Rough figures, taken from calculations and perturbed at random.

Method: approximate r2SCAN; property: (0 1 0) in-plane migration barrier (upper bound); structure: chromium interstitial migration in ordered ferroelectric Hf₀.₅Zr₀.₅O₂ (charge state 0, unpaired electrons: 2) (remark: If the spin changes on the way, to 4 unpaired electrons, the barrier in r2SCAN could be as low as 1.94 eV; If the spin changes on the way, to 4 unpaired electrons, the barrier in HSE06 could be as low as 1.79 eV); value: about 2.39 eV.
For migration of the S_As–v_As pair in ordered zinc blende In₀.₅Ga₀.₅As (charge state +2) (remark: The search reached its limit of time before it had tried every likely hop, so a lower path is likelier than usual; The guest and the vacancy have formal charges of one sign, so they may repel, and be kept together only by the definition), approximate r2SCAN gives the (0 0 1) in-plane migration barrier (upper bound) as about 2.07 eV.
Evaluating the (2 0 1) in-plane migration barrier (upper bound) for migration of the F_O–v_O pair in θ-Al₂O₃ (charge state +1) (remark: At the highest saddle the closed shell isn't the lowest electronic state) with approximate r2SCAN gives about 5.04 eV.
With exchange and correlation described by approximate r2SCAN, the upper limit of the migration energy for three-dimensional diffusion for migration of the Ga_Ni–v_Ni pair in orthorhombic NiSi is about 2.24 eV.
